ML-DFT-r2SCAN gives KAgSnSb2S6 in P-1 a valence-band density-of-states effective mass of 2.2 mₑ. ML-r2SCAN+rVV10 gives CdH16Mo16O10S in #5 a valence-band density-of-states effective mass of 7 mₑ. ML-r2SCAN+rVV10 gives AgBr6Cs2Sb in #225 a valence-band density-of-states effective mass of 1.1 mₑ. ML-DFT-r2SCAN gives AgAlO14S4 in #14 a valence-band density-of-states effective mass of 16 mₑ. ML-DFT-r2SCAN gives Ba2CaO6Rh in #225 a valence-band density-of-states effective mass of 4 mₑ. ML-r2SCAN+rVV10 gives Cs2KTlCl6 in Fm-3m a valence-band density-of-states effective mass of 13 mₑ. ML-DFT-r2SCAN predicts that Ca3Ge2O7 in #139 has a valence-band density-of-states effective mass of 5 mₑ. ML-DFT-r2SCAN predicts that Ca3BiO3Cl3 in Pm has a valence-band density-of-states effective mass of 5 mₑ.